At the ML-r2SCAN level, NaAlP2S6 (#163) (for T = 300 K) shows a lattice thermal conductivity κl in the absence of isotopic disorder of 3.4 W/(m·K).